Surrogate-model predictions for possibly hypothetical materials (not first-principles results).

ML-r2SCAN run on amorphous Si39Mg24Y20Ba17 oxynitride with 40% N (remark: a learned potential made the glass) finished: static dielectric constant = 12.8
ML-r2SCAN run on amorphous Nb0.65Ta0.35O2.5 (remark: a learned potential made the glass) finished: static dielectric constant = 22.3
ML-r2SCAN run on amorphous Ge20Se67Si13 (remark: a learned potential made the glass) finished: static dielectric constant = 7.11
ML-r2SCAN run on amorphous Sn64Al22Ge14 oxide (remark: a learned potential made the glass) finished: static dielectric constant = 12.8
ML-r2SCAN run on amorphous Zn40Sn34Ga26 oxide (remark: a learned potential made the glass) finished: static dielectric constant = 13.8
ML-r2SCAN run on amorphous Si48Nb30B22 oxide (remark: a learned potential made the glass) finished: static dielectric constant = 6.70
ML-r2SCAN run on amorphous Ga0.96Zn0.04O1.48 (remark: a learned potential made the glass) finished: static dielectric constant = 11.2
ML-r2SCAN run on amorphous Si–N–H (64 at.% Si, 11 at.% N and 25 at.% H, 2.288 g/cm3) (remark: a learned potential made the glass) finished: static dielectric constant = 13.4
ML-r2SCAN run on amorphous Ta82Ti18 oxide (remark: a learned potential made the glass) finished: static dielectric constant = 20.6
ML-r2SCAN run on amorphous Ta74Al20W6 oxide (remark: a learned potential made the glass) finished: static dielectric constant = 14.8
ML-r2SCAN run on amorphous Si0.69La0.31O1.845 (remark: a learned potential made the glass) finished: static dielectric constant = 9.5
ML-r2SCAN run on amorphous Ti0.36B0.33Nb0.31O1.99 (remark: a learned potential made the glass) finished: static dielectric constant = 16.9